Estimates, from a fitted model

ML-estimated lattice constant a [nm]
Sn2Pd3Se2 [R-3m, No. 166], 0.6153
Sn2PbCa2 [P4/mbm, No. 127], 0.818
Mg3Li9Ba2P7 [P-6, No. 174], 0.5665
Zr2Pt2In0.92Mn0.08Sb [I-42d, No. 122], 0.678
Er16Pt4Co8Pb17O57 [I4/m], 1.020
YNaCl4 [I41/a, No. 88], 0.787
CaK2F4 [I4/mmm, No. 139], 0.5018
CaNa4Sb2 [R-3m, No. 166], 0.5330
Li0.26Ag0.74GaSe2 [I-42d, No. 122], 0.6052
CeSiPd [P63/mmc], 0.4397
NbGaSr2S6 [I4/m, No. 87], 0.828
Ir23Eu6 [Fm-3m, No. 225], 0.649
Ni2MgP2 [I4/mmm, No. 139], 0.3784
Cs2HgNiC6N6 [Fm-3m, No. 225], 1.052
PbCu2Tl2F8 [R-3m, No. 166], 0.671
VCu2Sn [Fm-3m], 0.6143
Mn0.7FeCo0.99Cu0.01O4 [Fd-3m, No. 227], 0.838
Mn8Sb4H2O [I4/mmm, No. 139], 0.4352
Ag0.95Au0.05CrSe2 [R3m, No. 160], 0.3803
Co2Li2BaGe2 [R-3m, No. 166], 0.4664
CuFe0.99Mn0.01O2 [R-3m, No. 166], 0.3062
Cu0.01Ni0.9Bi0.1Sb0.84As0.15S [P213, No. 198], 0.716
InNd3TeO9 [P63, No. 173], 0.945
NNi4.31Ga0.69 [P6/mmm, No. 191], 0.3840